Machine-learning estimates, not calculations

We ran estimated r2SCAN+rVV10 on monoclinic MoO2(10-1)/SnO2(100) (remark: this method failed a lab check: work of separation) and found that its work of separation is 2.66 J/m².
We ran estimated r2SCAN+rVV10 on ZrSiS(001)/Au(111) and found that its work of separation is 0.81 J/m².
We ran estimated r2SCAN+rVV10 on Pd7Se4(110)/Mo(110) and found that its work of separation is 3.66 J/m².
When Ni2Ge(100)/ThO2(111) is calculated with estimated r2SCAN+rVV10 (remark: this method failed a lab check: work of separation), the work of separation is 1.29 J/m².
We ran estimated r2SCAN+rVV10 on Pm-3n V3Ge(100) on Pn-3m SiC2N4(100) (remark: this method failed a lab check: work of separation) and found that its work of separation is 2.39 J/m².
We ran estimated r2SCAN+rVV10 on Im-3m Nb(110) on Fd-3m ZnFe2O4(100) (remark: this method failed a lab check: work of separation) and found that its work of separation is 3.57 J/m².
When P63/mcm Zr5Ge3(0001) on P63/mmc Pt2Si3(0001) is calculated with estimated r2SCAN+rVV10, the work of separation is 3.19 J/m².
We ran estimated r2SCAN+rVV10 on Pm-3m FeCo(110) on P4mm PbTiO3(210) (remark: this method failed a lab check: work of separation) and found that its work of separation is 1.94 J/m².
We ran estimated r2SCAN+rVV10 on SrMg2As2(10-11)/tetragonal GeO2(100) and found that its work of separation is 0.73 J/m².
We ran estimated r2SCAN+rVV10 on TiNiSn(110)/PtP2(110) and found that its work of separation is 3.35 J/m².
We ran estimated r2SCAN+rVV10 on Bi(0001)/Ta3N5(110) (pseudobrookite type) (remark: this method failed its lab check) and found that its work of separation is 0.57 J/m².
We ran estimated r2SCAN+rVV10 on Im-3m Ta(110) on Cmcm TaB(111) and found that its work of separation is 5.23 J/m².
When I4/mcm Co2B(211) on P63/mmc Cr2AlC(0001) is calculated with estimated r2SCAN+rVV10, the work of separation is 5.51 J/m².
We ran estimated r2SCAN+rVV10 on Cu(111)/Ca3AsN(110) (remark: this method failed a lab check: work of separation) and found that its work of separation is 1.35 J/m².
When Li(110)/MgAl2O4(001) (spinel type) is calculated with estimated r2SCAN+rVV10 (remark: this method failed a lab check: a work of adhesion's change between two substrates), the work of separation is 0.93 J/m².
We ran estimated r2SCAN+rVV10 on VB(001)/c-BN(110) (remark: this method failed a lab check: work of separation) and found that its work of separation is 2.43 J/m².
We ran estimated r2SCAN+rVV10 on RuAl(100)/KErS2(0001) (remark: this method failed a lab check: work of separation) and found that its work of separation is 0.64 J/m².
When Im-3m Cs(100) on P63/mmc Ta2AlC(0001) is calculated with estimated r2SCAN+rVV10, the work of separation is 0.85 J/m².
We ran estimated r2SCAN+rVV10 on Ti3B4(001)/CuInS2(101) (remark: this method failed a lab check: work of separation) and found that its work of separation is 2.1 J/m².
When BaAg5(10-10)/AlTaO4(010) is calculated with estimated r2SCAN+rVV10 (remark: this method failed a lab check: work of separation), the work of separation is 1.18 J/m².
We ran estimated r2SCAN+rVV10 on TbHg(100)/TiC(100) and found that its work of separation is 2.61 J/m².
We ran estimated r2SCAN+rVV10 on Ti3O(0001)/B(10-11) (remark: this method failed a lab check: work of separation) and found that its work of separation is 5.59 J/m².
We ran estimated r2SCAN+rVV10 on P-3m1 Ag2F(10-10) on P21/m HfSe3(001) (remark: this method failed a lab check: work of separation) and found that its work of separation is 0.72 J/m².
When Ce(111)/Na2O(110) (antifluorite type) is calculated with estimated r2SCAN+rVV10 (remark: this method failed a lab check: a work of adhesion's change between two substrates), the work of separation is 1.58 J/m².